R-3m NaScO2(10-14) on Pm-3m BaSnO3(100)
functional: ML-r²SCAN+rVV10 with HSE06 band edges
valence band offset of NaScO2 with respect to BaSnO3: 0.25 eV

hexagonal MoTe2(0001) on top of rhombohedral RbSmS2(0001)
functional: ML-r²SCAN+rVV10 with HSE06 band edges
remark: 4f levels left out
valence band offset of MoTe2 with respect to RbSmS2: -0.63 eV